Learned estimates of DFT results (not calculations).

## Rb3MoOS3Cl (space group Pca21)
ML-r2SCAN+rVV10 results
effective mass of holes: 6 mₑ

## platinum monosulfide (space group P4<sub>2</sub>/m)
ML-r2SCAN meta-GGA results
effective mass of holes: 1.0 mₑ

## Ba<sub>3</sub>Sb<sub>2</sub>S<sub>6</sub> (space group R3c)
ML-r2SCAN, without spin-orbit coupling, averaged at 300 K, over all directions results
direction-averaged hole mass: 2.4 mₑ

## C<sub>15</sub>H<sub>12</sub>N<sub>4</sub>O<sub>4</sub> (space group P-1)
ML-r2SCAN+rVV10 results
effective mass of holes: 9 mₑ

## CaSrAuP (space group P1)
ML-r2SCAN+rVV10 results
effective mass of holes: 0.7 mₑ

## Sr<sub>4</sub>Sc<sub>2</sub>O<sub>6</sub>Te (space group I4/mmm)
ML-r2SCAN+rVV10 results
effective mass of holes: 0.8 mₑ

## trigonal Cs₂NaBiBr₆ (space group P3̄m1, no. 164)
ML-r2SCAN+rVV10 results
effective mass of holes: 2.4 mₑ

## BiPoI (space group P3m1)
ML-r2SCAN+rVV10 results
effective mass of holes: 0.5 mₑ